Output of a DFT surrogate for known or invented materials.

## film of PtIn2(111) on Cu3VS4(110)
ML-r2SCAN+rVV10 results
remark: this method failed a lab check
separation work: 0.9 J m⁻²

## film of TaRu(101) on Bi2TeO6(010)
ML-r2SCAN+rVV10 results
remark: this method failed a lab check
separation work: 4.1 J m⁻²